Output of a DFT surrogate for materials that may not exist (not calculations).

Compound & Space group & Functional & Intensity of the strongest infrared line [km/mol] \\
\hline
triclinic Hf10H5C5N27F10 & P-1, #2 & ML-r2SCAN & 7979 \\